Estimated by a model fitted to DFT

CaF2 [Fm-3m], mobile interstitial Co [+3], fluorite-type | estimated r2SCAN | migration barrier 2.48 eV
Ge [Fd-3m], antimony migration by the vacancy mechanism, diamond-cubic, on Ge's site, paired with a vacancy of Ge, charge +1 | ML-r2SCAN | rate-limiting migration barrier 0.99 eV
MoS2, mobile interstitial Sb with charge +3, bulk 2H | ML-estimated HSE06 | migration enthalpy 1.5 eV
BeO, substitutional C on the O sublattice diffusing with a O vacancy [+2], wurtzite | surrogate HSE06 | long-range migration barrier 2.78 eV
Y2O3 [Ia-3], Cl on interstitial sites with charge +3, bixbyite | ML-r2SCAN | diffusion barrier 2.1 eV
bixbyite Sc2O3, Cu_Sc–V_Sc complex [-4] | ML-predicted HSE06 | migration energy 2.25 eV
InP [F-43m], Al interstitial carrying total charge +1, zinc-blende | estimated r2SCAN | migration barrier 1.23 eV
GaAs [F-43m], Nb in interstitial configuration [+2], zinc-blende | ML-r2SCAN | migration barrier 1.81 eV
ZnTe [F-43m], Ti migration by the interstitial mechanism, zinc-blende, charge 0 | surrogate r2SCAN | activation energy for migration 1.13 eV
ZnSe, W on the Zn site paired with a Zn vacancy with charge -2, zinc-blende | ML-predicted r2SCAN | migration barrier 1.74 eV
HfSiO4, interstitially diffusing Pd with charge +4, zircon-type | ML-HSE06 | kinetic barrier to long-range diffusion 1.3 eV
Cu2O [Pn-3m], migration of interstitial C, cuprite, charge +4 | estimated r2SCAN | long-range migration barrier 1.17 eV
YF3, mobile interstitial Br with charge -1, orthorhombic | ML-predicted r2SCAN | long-range migration barrier 0.82 eV
rock-salt MgO, Te_O bound to a nearest-neighbour O vacancy [+2] | ML-predicted r2SCAN | activation energy for migration 3.37 eV
ZnS [F-43m], Ni(Zn) diffusing via V(Zn) with charge 0, zinc-blende | ML-HSE06 | migration enthalpy 1.61 eV
SiO2, H_int, q = -1, α-quartz | ML-predicted HSE06 | kinetic barrier to long-range diffusion 0.82 eV
HfO2 [Pca21], +1 state of mobile interstitial Pd, polar orthorhombic | ML-estimated r2SCAN | migration barrier 1.74 eV
ZnO, In_Zn bound to a nearest-neighbour Zn vacancy carrying total charge -1, wurtzite | ML-HSE06 | migration energy 1.26 eV
CdTe, N on interstitial sites, q = -3, zinc-blende | ML-predicted HSE06 | energy barrier for diffusion (excluding formation) 1.39 eV
4H-SiC, Hf_C + V_C complex [-1] | ML-estimated HSE06 | migration barrier 4.3 eV
Al2O3 [R-3c], interstitial Sb with charge 0, corundum | ML-r2SCAN | migration barrier 1.54 eV
Mo [Im-3m], vacancy-assisted In on Mo sites (with V_Mo), bcc | surrogate r2SCAN | migration barrier 1.7 eV
bixbyite In2O3, Sb_In-V_In pair, q = -3 | surrogate HSE06 | energy barrier for diffusion (excluding formation) 2.44 eV
rhombohedral LaAlO3, +4 state of diffusing Ge interstitials | ML-estimated r2SCAN | energy barrier for diffusion (excluding formation) 1.78 eV